Estimated by a model fitted to DFT

* c-In2O3, nearest-neighbour configuration of one Ca atom in place of a host In atom and Mn at an interstitial site: ML-predicted HSE06 binding energy (positive if they attract) (Ca_In(-1) + Mn_i(+1) → Ca_In–Mn_i(0)) 0.82 eV
* bulk hexagonal BN, nearest-neighbour pair of substitutional Ag on the B site and C substituting for B: surrogate HSE06 energy released by the reaction Ag_B(0) + C_B(+1) → Ag_B–C_B(+1) 1.05 eV